La8Sn12Te10As5P5 (C2/m)
functional: ML-r2SCAN+rVV10
plasma frequency: 1.5 eV

a-Al33B9Ta20Zr38
functional: ML-DFT (r2SCAN)
remark: a learned potential made the glass
formation energy: -0.2 eV/atom

gadolinium disilicide on top of AlGaN2(000-1)
functional: ML-r2SCAN with HSE06 band edges
remark: this method failed a lab check; 4f levels left out
electron barrier: 1.8 eV

CuZn(110)–rock salt-type sodium fluoride (001) interface
functional: ML-r2SCAN+rVV10
remark: this method failed a lab check
work of separation: 0.3 J/m²

melt-quenched amorphous B–C–H (22 at.% B, 74 at.% C and 4 at.% H, mass density 1.862 g cm⁻³)
functional: ML-r2SCAN+rVV10
remark: a learned potential made the glass
formation energy: 0.5 eV/atom

melt-quenched amorphous Nb0.7Ti0.18Al0.12O2.29
functional: ML-r2SCAN with HSE06's shift
remark: a learned potential made the glass; this method failed a lab check
predicted Tauc gap: 4.2 eV

SrMnGa7B8F35 (Cmm2)
functional: ML-r2SCAN+rVV10
remark: without LO-TO splitting
top optical phonon: 1318 cm-1

Rh2Sn3S3 (R-3)
functional: ML-DFT (r2SCAN)
hole mass: 0.21 m_e

MgFeSi2O6 (C2/c)
functional: ML-r2SCAN+U and HSE06
electronic permittivity: 2.9

Li2Ti3BeZnN6 (I-4), V_N center
functional: ML-DD-RSH-CAM
remark: further charges may be stable
transition level above valence band (+1/0): 2.9 eV

bilayer In2Te3O10
functional: ML-r2SCAN+rVV10
remark: this method failed a lab check
work of separation: 0.62 J/m²

HgRh2Se4 (Fd-3m), interstitial H, in the growth that favours it most
functional: ML-r2SCAN with HSE06 band edges
remark: further charges may be stable
formation energy with Fermi level in mid gap: 1.4 eV

TiPt3 on top of 6H-SiC(0001)
functional: ML-r2SCAN with HSE06 band edges
remark: this method failed a lab check
electron barrier: 1.6 eV

AuGaSiO5 (Pnnm)
functional: ML-DFT (r2SCAN)
hole mass: 2.8 m_e

Sr0.5Pb0.5SnO3/strontium stannate interface grown on KNbO3(001)
functional: an ML model of a dielectric-dependent hybrid with spin–orbit coupling
remark: this method failed a lab check
hole barrier from the first layer into the second: 1.2 eV

monocalcium silicate (C2/c), S_O center
functional: ML-hybrid DFT (HSE06)
remark: further charges may be stable
transition level above valence band (0/-1): 5.9 eV